Task: estimate the ML-r2SCAN+rVV10 result for copper zinc germanium sulfide (110) covered by cesium(110) (remark: this method failed a lab check).
Answer: ideal work of separation 1.15 J/m^2

Q: What does an ML model of the study of a defect (r2SCAN+rVV10, against HSE06's band edges) give for Cu on Bi's site in BiS2 (C2/m) (remark: further charges may be stable)?
A: The defect formation energy E_f (E_F at midgap, most favorable chemical potentials) is 1.03 eV.

Q: What does ML-r2SCAN+rVV10 give for monolayer PtSe2 on Ti(0001)?
A: The work per unit area to rigidly separate the interface is 3.93 J/m^2.

Task: estimate the ML-DFT-r2SCAN result for a dilute Al impurity in zirconium (P6₃/mmc).
Answer: solution enthalpy referenced to the pure solute element -0.83 eV